Surrogate-model predictions

zircon (ZrSiO4), complex of Se at the O position and Y at the Zr position by ML-estimated HSE => pair binding energy for Se_O••• + Y_Zr′ -> (Se_O–Y_Zr)•• (energy released on pairing) 1.35 eV
bixbyite In2O3 (space group Ia-3), complex of a Cr interstitial and a F interstitial by ML-HSE (remark: shallow levels aren't counted) => ε(2+/+) − E_v 1.69 eV